Compound & Space group & Theory & Specific heat at constant volume at 298 K [J g⁻¹ K⁻¹] \\
\hline
BaSb2F12 & P-1 & ML-r2SCAN+rVV10 & 0.507 \\
hexagonal Ta4SiN3 & P63/mmc & ML-r²SCAN & 0.201 \\
NaSmPbO4 & Pnma & ML-r²SCAN & 0.326 \\
Y5InSe8 & I-4 & ML-r2SCAN+rVV10 & 0.281 \\